Estimated by a model fitted to DFT

[estimated r2SCAN+rVV10] ScPd3 (111)/Cu2HgGeS4 (103) (remark: this method failed a lab check: work of separation): work of separation = 1.78 J m⁻²
[estimated r2SCAN+rVV10] Cu (111)/rock salt-structured NaCl (001) interface (remark: this method failed a lab check: a work of adhesion's change between two substrates): work of separation = 0.43 J m⁻²
[estimated r2SCAN+rVV10] Fm-3m Fe3Si(110) on Fd-3m HfMo2(110): work of separation = 4.35 J m⁻²
[estimated r2SCAN+rVV10] P63/mmc Co(10-11) on Pm-3n V3Sn(100): work of separation = 4.02 J m⁻²
[estimated r2SCAN+rVV10] BaI2 (001)/t-HfO2 (100): work of separation = 0.59 J m⁻²
[estimated r2SCAN+rVV10] Co2MnGe (100)/Ba2ZnN2 (101) (remark: this method failed a lab check: work of separation): work of separation = 1.12 J m⁻²
[estimated r2SCAN+rVV10] Sc (0001)/TiO2 (110) (brookite type) interface (remark: this method failed a lab check: a work of adhesion's change between two substrates): work of separation = 3.55 J m⁻²
[estimated r2SCAN+rVV10] HfMo2 (100)/ZrB12 (100): work of separation = 6.29 J m⁻²